Properties predicted by machine learning for possibly hypothetical materials (not calculations).

[ML-r2SCAN] Rh2CuB in Cmcm: room-temperature resistivity = 15.5 μΩ-cm